Calculated results with some random noise added

formula, space group, case, method, remark, result
4H-SiC, -, Sc on Si's site next to a vacancy of C, approximate HSE06, -, reaction energy gain for Sc_Si(-1) + v_C(0) → Sc_Si–v_C(-1) 2.23 eV
alpha-Al2O3, R-3c, carbon replacing an aluminum atom paired with a Ge_Al substitution, approximate HSE06, C_Al–Ge_Al(-3) has rearranged away from the named sites; the host may rearrange around C_Al–Ge_Al(-3); C_Al–Ge_Al(-4) can rearrange into a lower defect; C_Al–Ge_Al(-4) has rearranged away from the named sites; the host may rearrange around C_Al–Ge_Al(-4); C_Al–Ge_Al(-4) may not be converged, position of the -3/-4 level above the VBM 6.65 eV
HfZrO4, Pc, "Mg-on-Hf substitution and one C atom in place of a host O atom on neighbouring sites, an ordered alloy", approximate HSE06, -, charge-conserving binding energy for C_O(0) + Mg_Hf(-2) → C_O–Mg_Hf(-2) 0.13 eV
monoclinic ZrO2, -, N-on-O substitution in the first coordination shell of one Sr atom in place of a host Zr atom, approximate HSE06, -, transition level above valence band (+3/+2) 0.97 eV
monoclinic HfO2, P21/c, complex of Y at a Hf site and Y replacing a Hf atom, approximate HSE06, -, binding energy (positive if they attract) (Y_Hf(0) + Y_Hf(0) → Y_Hf–Y_Hf(0)) 0.61 eV
zinc-blende GaAs, -, extra Li atom between lattice sites with one Cu atom in place of a host Ga atom as its nearest neighbour, approximate HSE06, -, reaction energy gain for Cu_Ga(-1) + Li_i(+1) → Cu_Ga–Li_i(0) 0.68 eV
β-Ga2O3, -, F on O's site next to Li on Ga's site, approximate HSE06, -, binding energy (positive if they attract) (F_O(+1) + Li_Ga(-1) → F_O–Li_Ga(0)) 1.17 eV
bixbyite Y2O3, -, nearest-neighbor pair of an O vacancy and a vacancy on the O site, approximate HSE06, -, binding energy for v_O(-1) + v_O(0) → v_O–v_O(-1) -0.24 eV